Surrogate-model predictions

{"compound": "SiC (110) (F-43m) on Mg2NF (001) (I41/amd)", "method": "ML-r2SCAN+rVV10", "separation work [J m-2]": 2.17}
{"compound": "Zr2InN (10-10) (P63/mmc) on NbN (10-10) (P-6m2)", "method": "ML-r2SCAN+rVV10", "separation work [J m-2]": 1.82}
{"compound": "TaIrTe4 (001) (Pmn21) on Ti2O (10-10) (P-3m1)", "method": "ML-r2SCAN+rVV10", "separation work [J m-2]": 1.84}
{"compound": "Ti2O (01-11) (P-3m1) on LuRh2 (110) (Fd-3m)", "method": "ML-r2SCAN+rVV10", "separation work [J m-2]": 3.7}
{"compound": "Co2MnAl (100) (Fm-3m) on AuSn4 (010) (Ccce)", "method": "ML-r2SCAN+rVV10", "separation work [J m-2]": 2.6}
{"compound": "film of Pt (111) on N-ended tungsten carbide-structured TaN (10−12)", "method": "ML-r2SCAN+rVV10", "remark": "this method has passed no lab check, and failed one on pairs that react", "ideal work of separation (W_sep) [J m-2]": 2.54}
{"compound": "Cu3NbSe4 (110) (P-43m) on CuInS2 (110) (I-42d)", "method": "ML-r2SCAN+rVV10", "separation work [J m-2]": 0.75}
{"compound": "Al(111) on Al-ended V2AlC(0001) (211 MAX structure)", "method": "ML-r2SCAN+rVV10", "remark": "this method has passed no lab check, and failed one on pairs that react", "ideal work of separation (W_sep) [J m-2]": 2.26}